{"compound": "a-SiO2/a-HfO2 heterostructure with a ternary oxide interlayer of 50 cation% Ac and 50 cation% Tm at a cation sheet density of 3.6×10¹⁴ cm⁻²", "method": "ML-r²SCAN", "remark": "a learned potential made the glass; this method failed a lab check; the HfO2 is largely crystalline", "threshold-voltage change (ΔVTH) [V]": -0.433}
{"compound": "CaIn6Cu3Ge4", "space_group": "I4/mcm", "method": "ML-r²SCAN", "room-temperature resistivity [μΩ cm]": 39.9}